ML estimates for real and hypothetical materials (not first-principles results).

Calculations on Ba8In2Sn [#12] with ML-r2SCAN yield a bulk modulus of 15.5 GPa.
Calculations on KTl3Mn2Ge2Te8 [#16] with ML-r2SCAN+rVV10 yield a bulk modulus of 24.2 GPa.